Machine-learning estimates, not calculations

| Compound | System | Method | Remark | Result |
|---|---|---|---|---|
| CuAu-type InGaAs2 | Y on Ga's site next to Zn on Ga's site, an ordered alloy | ML-predicted HSE06 | shallow levels aren't counted | transition level above valence band (0/-1) 0.05 eV |
| monoclinic HfO2 | extra, interstitial F atom beside As at a Hf site | surrogate HSE06 | shallow levels aren't counted | ε(+1/0) − E_V 0.96 eV |